Estimates from a network trained on simulations for real and hypothetical materials (not first-principles results)

Crystal, Symmetry, Functional, Hole effective mass [m_0]
WMo2Cl12, P-31m, ML-r2SCAN+U+rVV10, 7.1